Rough figures, taken from calculations and perturbed at random.

Next is a H–Ti defect pair (H_i–Ti_Mg) in B1 magnesium monoxide, where approximate r2SCAN meta-GGA puts the (0/+) donor level above the valence band at about 3.6 eV.
With the approximate r2SCAN+rVV10 with HSE06 band edges functional, the conduction band offset ΔEc (positive if lower in the substrate) for tetragonal BaTiO3(210)/AgAlTe2(110) works out to -1.39 eV.
For a HfSe3/PtO2 heterobilayer (remark: this method failed a lab check: barrier for holes), the valence band offset ΔEv (positive if lower in the top layer) at the approximate r2SCAN+rVV10 with HSE06 band edges level of theory is -2.35 eV.
With the approximate r2SCAN meta-GGA functional, the upper-bound estimate of the three-dimensional migration energy barrier for Sn_i diffusion in zircon-type ZrSiO4 (I41/amd, no. 141, net charge 0) works out to 1.59 eV.
At the approximate HSE06 hybrid DFT level, the Em (3D) for Ru_i diffusion in zinc-blende indium monophosphide (F-43m, no. 216, singly positive, unpaired electrons: 3) (remark: The search reached its limit of time before it had tried every likely hop, so a lower path is likelier than usual) is about 0.01 eV.
Turning to an In2Se3-oct/GeH heterobilayer (remark: unreliable, as it has next to no gap; this method failed a lab check: barrier for holes), the approximate r2SCAN+rVV10 with HSE06 band edges valence band offset ΔEv (positive if lower in the top layer) amounts to about 1.57 eV.
Approximate r2SCAN meta-GGA predicts the binding energy of the complex for Ge_Y (q = +1) + Vac_Y (q = -3) ⇌ (Ge_Y–Vac_Y) (q = -2) (energy cost of separating the pair) for Ge on Y's site next to a vacancy of Y in cubic Y2O3 (Ia-3) to be about 1.24 eV.
We consider La_i diffusion in anatase titanium(IV) oxide (I41/amd, no. 141, triply positive), for which the approximate HSE06 hybrid DFT migration barrier within the (0 0 1) plane is about 1.28 eV.
[approximate HSE06 hybrid DFT] The migration barrier within the (0 0 1) plane for P_i diffusion in hexagonal boron nitride (P63/mmc, no. 194, singly positive, unpaired electrons: 2) is 0.2 eV.
Modelling diffusion of Ta-site Re via Ta vacancies in bcc elemental tantalum (Im-3m, no. 229) with approximate r2SCAN meta-GGA, one finds that the activation energy for diffusion is about 5.24 eV.
In the approximate HSE06 hybrid DFT description of Be on Al's site next to a vacancy of Al in zinc-blende AlAs (F-43m) (remark: the host may rearrange around Be_Al–v_Al(0); Be_Al–v_Al can rearrange into a lower defect), the metastable (-/0) acceptor level above the valence band is 0.95 eV.
Estimated (6+/7+) transition level above the valence band for a vacancy–N defect pair (Vac_O–N_O) in monoclinic hafnium dioxide (P21/c, no. 14) (remark: the host may rearrange around N_O–v_O(+7); N_O–v_O(+7) may not be converged; N_O–v_O(+6) may not be converged) (approximate r2SCAN meta-GGA): -0.52 eV.
In the approximate r2SCAN meta-GGA description of Mg substituting for Al, Ga or In at the In0.5Al0.5P/In0.5Ga0.5P(001) interface (areal density 0.78 × 10¹⁴ cm⁻²), the segregation energy from bulk In0.5Al0.5P is -0.18 eV.
Applied to AlAs0.125P0.3125Sb0.5625/AlAs0.4375P0.125Sb0.4375 on InP(001), approximate HSE06 + SOC gives the conduction band offset ΔEc (positive if lower in the first layer) as 0.0 eV.
When a vacancy–C defect pair (Vac_N–C_N) in wurtzite aluminium nitride (P63mc, no. 186) is treated with approximate r2SCAN meta-GGA, the binding energy of the complex for C_N (q = 0) + Vac_N (q = +3) ⇌ (C_N–Vac_N) (q = +3) (energy cost of separating the pair) is about 0.41 eV.
In approximate r2SCAN meta-GGA, the unrelaxed work of separation associated with a film of crystalline Ru on HfO2, with 2 interfacial O atoms per nm² (remark: a learned potential made the glass) is about 1.7 J m⁻².
For the conduction band offset ΔEc (positive if lower in the bottom layer) of a ZrSe2/PtSeTe heterobilayer (remark: unreliable, as it has next to no gap), approximate r2SCAN+rVV10 with HSE06 band edges yields -0.70 eV.
Approximate HSE06 hybrid DFT predicts the conduction band offset ΔEc (positive if lower in Si) for the Ge-on-Si(001) heterointerface to be about 0.2 eV.
